Neural-network predictions (not first-principles results):

Bi2W3O12 in Pba2; ML-HSE06; estimated band gap: 3.79 eV
MnP2 in P21/c, P and Mn on each other's sites, charge: 0; ML-r2SCAN; close anti-site pair energy: 4.07 eV